Estimates only: a machine-learned model predicted what each named method would give, and no value below is a calculation or measurement. Some random noise has been added.

In the case of a substitutional Sb atom at the buried interface of amorphous Al0.9Mg0.1O1.45-covered SiGe(001) (remark: an idealized interface; a learned potential made the glass), the solute segregation energy (energy with the dopant at its preferred interface site less that with it in the semiconductor) from estimated r2SCAN is -0.5 eV.
The interstitial detachment energy (cost of moving the added interstitial far from the cluster, all species neutral) that estimated HSE06 assigns to the defect in Si (Fd-3m) made by adding an extra Mn atom between lattice sites to a dopant-vacancy complex of composition As4V is 1.4 eV.
In estimated HSE06, the association energy (energy released on pairing, with all species neutral) associated with Li at a site normally held by Ti and the Cr_i defect side by side in rutile TiO2 is 5.8 eV.
For the first-neighbour pair formed by Pd at an interstitial site and C at an interstitial site in monoclinic HfO2, we find the estimated HSE06 binding energy (energy released when two neutral defects form a neutral pair) to be about 3.0 eV.
The predicted neutral complex binding energy for a single vanadium interstitial paired with the As-on-Zn substitution at nearest-neighbour distance in crystalline InGaZnO4, with Ga and Zn ordered in rows, using estimated HSE06, is 1.7 eV.
In the case of the nearest-neighbour pair of In at a site normally held by Ge and substitutional P in Ge (Fd-3m), the binding energy (separated minus paired, all defects neutral) from estimated HSE06 is 1.63 eV.
The estimated HSE06 number for the pair binding energy (energy of the isolated neutral defects minus that of the neutral pair) of Zn at an interstitial site directly beside a single Hf interstitial in hexagonal La2O3 is 0.85 eV.
For Ni at an interstitial site at the interface that Si(111) forms with W (bcc) (remark: an idealized interface), the interfacial dopant segregation energy at the estimated r2SCAN level of theory is -1.88 eV.
We consider the Tl(0001)/TaN-ended ε-Fe2N-type Ta2N(11-21) stack with a sheet density of 8.8e14 C atoms per cm² between the layers (remark: not checked against measurements), for which the estimated r2SCAN relaxed work of separation is 1.1 J/m².
The value we adopt for the estimated HSE06 binding energy (neutral pair relative to its separate neutral parts, positive if bound) of Na at an interstitial site immediately neighbouring one Ga atom in place of a host Ge atom in SiGe, ordered as zinc blende (the real alloy is random) is 1.7 eV.
Estimated HSE06 | the Pd interstitial paired with one Li atom in an interstitial position at nearest-neighbour distance in Si (Fd-3m) | pair binding energy (neutral charge states, negative if unbound) | 1.1 eV
Estimated HSE06 | ZnS (F-43m) containing substitutional Te on the S site and Fe substituting for Zn as nearest neighbours (remark: all defects neutral) | binding energy | 0.67 eV
Density functional theory with estimated HSE06 puts the defect-pair binding energy (all species neutral, positive for attraction) for a single Ni interstitial and Ca substituting for Ce in adjacent positions in the fluorite CeO2 lattice at 3.8 eV.
Question: For the Ca(111)/Ti-ended Ti2AlC(0001) (211 MAX structure) interface with S impurities at 4.1e14 cm⁻² (remark: not checked against measurements), what is the relaxed work of adhesion in estimated r2SCAN? Answer: 2.0 J/m2.
